Estimated by a model fitted to DFT

Within ML-predicted r2SCAN, diffusing Al interstitials in the -1 charge state in ZnSe [F-43m] (zinc-blende) is found to have a diffusion barrier of 0.98 eV. The interstitial He atom [+2] in rock-salt MgO was studied in ML-predicted HSE06, where its activation energy for migration equals 1.14 eV. Diffusing In interstitials carrying total charge +1 in SnO2 (rutile) was studied in estimated r2SCAN, where its migration barrier equals 0.55 eV. Au_C + V_C complex in the 0 charge state in C [Fd-3m] (diamond-cubic) was studied in ML-estimated r2SCAN, where its rate-limiting migration barrier equals 7.46 eV. Migration of interstitial hafnium in Cu2O [Pn-3m] (cuprite, charge +3) was studied in ML-r2SCAN, where its kinetic barrier to long-range diffusion equals 0.86 eV. The 0 state of mobile interstitial Sn in bixbyite Sc2O3 was studied in ML-predicted HSE06, where its diffusion barrier equals 1.3 eV. S(i) carrying total charge 0 in ZrSiO4 [I41/amd] (zircon-type) was studied in ML-predicted HSE06, where its hopping barrier for long-range diffusion equals 0.44 eV. Within ML-predicted r2SCAN, interstitial Br diffusion in HfO2 [P21/c] (monoclinic, charge +3) is found to have a migration energy of 2.27 eV.